crystal; symmetry; method; remark; top zone-centre optical mode [cm-1]
Sr3In4O9 (strontium indium oxide); R3; ML-r2SCAN; without LO-TO splitting; 645
Li4YBiMo2O12; Fmm2; ML-r2SCAN; without LO-TO splitting; 884
AgMg2ScS4 (silver magnesium scandium sulfide); Cmmm; ML-r2SCAN; without LO-TO splitting; 342
Sr2ZrSi4GeO14; P2/m; ML-r2SCAN; without LO-TO splitting; 1111
RbB4N5; P21/c; ML-r2SCAN; without LO-TO splitting; 1574
Na2YBiP4O14; P21/m; ML-r2SCAN; without LO-TO splitting; 1246
BaZn2As2 (barium zinc arsenide); P-3m1; ML-r2SCAN; without LO-TO splitting; 189
Ce2(PO4)Cl; Pna21; ML-r²SCAN+U; without LO-TO splitting; 1045